Machine-learning estimates (not calculations)

CuTaS3 [Pnma] / ML-r2SCAN meta-GGA / vibrational free energy (50 K): 41.0 meV/atom
Hf3Cd12Ni6O4 [Fd-3m] / ML-r2SCAN meta-GGA / vibrational free energy (50 K): 30.5 meV/atom
K2PrSbS4 [P2/c] / ML-r2SCAN meta-GGA / vibrational free energy (50 K): 27.4 meV/atom
Cd3SrS4 [Cmmm] / ML-r2SCAN+rVV10 / vibrational free energy (50 K): 27.0 meV/atom
Zn2SnSiP4 [I-4] / ML-r2SCAN meta-GGA / vibrational free energy (50 K): 46.5 meV/atom
Y6NiSn2S14 [P3] / ML-r2SCAN meta-GGA / vibrational free energy (50 K): 36.4 meV/atom
MgSc8Se6S7 [Cc] / ML-r2SCAN+rVV10 / vibrational free energy (50 K): 36.7 meV/atom
NaBiS2 [R-3m] / ML-r2SCAN meta-GGA / vibrational free energy (50 K): 26.6 meV/atom
Nb5Si3O [P63/mcm] / ML-r2SCAN meta-GGA / vibrational free energy (50 K): 48.7 meV/atom
Hf2ZrTi3In3C3 [P4/mmm] / ML-r2SCAN meta-GGA / vibrational free energy (50 K): 50.3 meV/atom
Nb2O5 (diniobium pentoxide) [Cm] / ML-r2SCAN meta-GGA / vibrational free energy (50 K): 71.6 meV/atom
PtAu2MoO6 [C2] / ML-r2SCAN meta-GGA / vibrational free energy (50 K): 63.7 meV/atom